Values estimated by a neural network for real and hypothetical materials (not simulated directly)

Q: What does ML-r2SCAN give for K$_4$Lu$_3$InGe$_8$O$_{24}$ (C2/c, monoclinic)?
A: The strongest infrared line is 747 cm-1.

Q: What does ML-r²SCAN+rVV10 shifted to the HSE06 gap give for BiAsF$_{10}$ (P$\bar{1}$, triclinic)?
A: The birefringence at long wavelengths is 0.047.